# Neural-network predictions (not calculations)

Within ML-r2SCAN+U, tetragonal SGaVO4 (P41) is found to have an energy offset of the next same-spin conduction band of 0.01 eV.
Cs2Rb2VCuS6 (C2/c) was studied in ML-r2SCAN+rVV10, where its energy offset of the next same-spin conduction band equals 0.01 eV.
Within ML-r2SCAN+U+rVV10, triclinic VS2F5 (P-1) is found to have an energy offset of the next same-spin conduction band of 0.13 eV.
Within ML-r2SCAN+rVV10, C12H20CuTa12K2O18 (P-1) is found to have an energy offset of the next same-spin conduction band of 0.48 eV.
Within ML-r2SCAN+U+rVV10, tetragonal RbK2Mn2F7 (rubidium potassium manganese fluoride) (I4/mmm) is found to have an energy offset of the next same-spin conduction band of 1.18 eV.
Within ML-r²SCAN, orthorhombic Gd3NbO4Se3 (Pna21) is found to have an energy offset of the next same-spin conduction band of 0.00 eV.
Within ML-r2SCAN+U, triclinic CeErCl2O2 (P1) is found to have an energy offset of the next same-spin conduction band of 0.07 eV.
Within ML-r²SCAN, cubic Rb4KNp3O12 (rubidium potassium neptunium oxide) (Im-3m) is found to have an energy offset of the next same-spin conduction band of 0.02 eV.
Within ML-r2SCAN+U, monoclinic Ca3Ni2Si4O14 (C2/c) is found to have an energy offset of the next same-spin conduction band of 0.01 eV.
tetragonal Na2MgPuSe4 (sodium magnesium plutonium selenide) (I41/a) was studied in ML-r2SCAN+rVV10, where its energy offset of the next same-spin conduction band equals 0.01 eV.
C7H4CoO2W (C2/c) was studied in ML-r2SCAN+rVV10, where its energy offset of the next same-spin conduction band equals 0.01 eV.
Within ML-r2SCAN+U, FrMgCoF6 (Imma) is found to have an energy offset of the next same-spin conduction band of 0.04 eV.
Within ML-r2SCAN+U, tetragonal K3Zn2MnF9 (potassium zinc manganese fluoride) (P4/mmm) is found to have an energy offset of the next same-spin conduction band of 1.61 eV.
C12H10Dy2NiO4 (C2/c) was studied in ML-r2SCAN+rVV10, where its energy offset of the next same-spin conduction band equals 0.02 eV.
Within ML-r²SCAN, hexagonal Ce3CdAlS7 (cerium cadmium aluminum sulfide) (P63) is found to have an energy offset of the next same-spin conduction band of 0.00 eV.
orthorhombic NaPdVO4 (sodium palladium vanadium oxide) (Pnma) was studied in ML-r2SCAN+U, where its energy offset of the next same-spin conduction band equals 0.00 eV.